crystal & method & remark & Schottky barrier height for electrons [eV] \\
\hline
Pnma CaTiO$_{3}$ (010) contacted by Fm-3m Ag (110) & ML-r2SCAN+rVV10 with HSE06 band edges & this method failed a lab check & 0.33 \\
R-3m Sr$_{3}$V$_{2}$O$_{8}$ (01-12) contacted by Pm-3m SrMg (100) & ML-r2SCAN+rVV10 with HSE06 band edges & this method failed a lab check & 0.38 \\
Fm-3m Ca(110) on P42/mnm FeGa3(101), fit 2 & ML-r2SCAN+rVV10 with HSE06 band edges & this method failed a lab check & 0.36 \\
Fm-3m CaS (100) contacted by Cmcm Zr$_{3}$AlN (001) & ML-r2SCAN+rVV10 with HSE06 band edges & this method failed a lab check & 0.35 \\